Values estimated by a neural network (not calculations):

[ML-r2SCAN] TlPuVO6 (space group C2): polaron binding energy for electrons = 223 meV
[ML-r2SCAN] CuMgS3 (space group C2/c): polaron binding energy for electrons = 22 meV
[ML-r2SCAN] LiIrS2 (space group R-3m): polaron binding energy for electrons = 25 meV
[ML-r2SCAN] Sc4C3O12 (space group P-1): polaron binding energy for electrons = 373 meV
[ML-r²SCAN+rVV10 and r²SCAN] YAgTeS (space group P2_1): polaron binding energy for electrons = 29 meV
[ML-r2SCAN] Mg5BeO6 (space group C2/m): polaron binding energy for electrons = 168 meV
[ML-r2SCAN] In2GeS (space group I-42d): polaron binding energy for electrons = 1 meV
[ML-r2SCAN] RbBiO3 (space group R-3): polaron binding energy for electrons = 92 meV